Estimated by a model fitted to DFT

## CuAu(101) on YB2(10−11) (aluminium diboride structure)
estimated r2SCAN+rVV10 results
remark: this method has passed no lab check, and failed one on pairs that react
interface separation energy: 2.8 J m⁻²